All values below are estimates from a machine-learned model of what the named method would give, not calculations or measurements. Some random noise has been added.

For the pairing energy (neutral defects, positive if bound) of a Sb_Ga-Co_Ga pair in CuAu-type In0.5Ga0.5As (ordered mixed crystal), ML-estimated HSE06 yields about 1.26 eV.
Within the ML-estimated HSE06 approximation, the binding energy for the nearest-neighbour configuration of In on the Te sublattice and a single Cd atom replacing Te in 1L-MoTe₂ (remark: all defects neutral) takes the value 0.8 eV.
Result for Nb on Si (001) with interstitial Al at the interface (remark: an idealized interface), ML-estimated r²SCAN level, interfacial dopant segregation energy: -2.3 eV.
What does ML-estimated r²SCAN give for the segregation energy of the N-on-Ge substitution placed at the Ti-on-Ge (001) interface (remark: an idealized interface)? -4.63 eV.
Note that the ML-estimated HSE06 incremental binding energy (separate cluster and interstitial minus the combined complex, all neutral) for silicon (Si) containing one Hf atom in an interstitial position attached to the Te3V complex is about 1.5 eV.
Based on ML-estimated r²SCAN, the impurity-modified work of separation for Cu (001) deposited over H at a dose of 5.2e14 cm^-2 on TiSi-ended Ti₅Si₃ (0001) (Mn5Si3 structure) (remark: not checked against measurements) is estimated at about 2.3 J/m².
Using ML-estimated r²SCAN, we find that the relaxed work of separation for the Cu (001)/Mo₂N (001) (anti-anatase structure) interface with 14.4 B atoms per square nanometre (remark: not checked against measurements) is about 3.14 J/m².
For Ca on Ge's site next to Hf on Ge's site in zinc-blende SiGe (F-43m, an ordered alloy), the pairing energy for neutral defects (positive = bound) expected from ML-estimated HSE06 is 0.8 eV.
Question: For the Nb₃In/Si (111) interface with an extra F atom between lattice sites (remark: an idealized interface), what is the solute segregation energy (energy with the dopant at its preferred interface site less that with it in the semiconductor) in ML-estimated r²SCAN? Answer: -1.0 eV.
The bulk-to-interface transfer energy (dopant energy at the best interface site minus that in the semiconductor) for an interstitial H atom in the interfacial region of Mo₃Ge (A15)/Ge (111) (remark: an idealized interface), according to ML-estimated r²SCAN, is about -0.91 eV.
For the vacancy-centred GeC3V cluster in Si, we find the ML-estimated HSE06 total association energy (energy released when the vacancy and all dopants come together, all species neutral) to be about 1.74 eV.
